ML-DFT (r2SCAN) predicts that Sb and Nb on each other's sites in Na2NbSbO6 [R-3] (charge: 0) has a formation energy of a pair of neighbouring anti-site defects of 0.0 eV.
ML-DFT (r2SCAN) gives a neutral platinum-site vacancy in Mn5Pt2S12 [I4_1/amd] (Pt-rich conditions) an E_form of 1.8 eV.
ML-r2SCAN+rVV10 with HSE06 band edges predicts that Pt(111) in contact with diamond-type C(001) has a Schottky barrier height for electrons of 4.5 eV.
ML-HSE06 with spin-orbit coupling where it matters, averaged at 300 K, over all directions predicts that AuCs2S4Sb [P2_1/m] has an average hole effective mass (HSE06) of 1.3 m_0.
ML-r2SCAN+rVV10 gives amorphous Zr50Hf24Si15Al11 oxynitride with 13% N (remark: a learned potential made the glass) a ΔE_form of -3.2 eV/atom.
ML-r2SCAN+rVV10 predicts that double-layer ZrSeS (remark: this method failed a lab check) has a W_sep of 0.28 J m⁻².
ML-DFT (r2SCAN) gives Cu2MgY2 [Immm] an enthalpy of formation of -0.2 eV/atom.
ML-r2SCAN+rVV10 predicts that H18N12NiO4 [P-1] has an effective mass of holes of 9 m_0.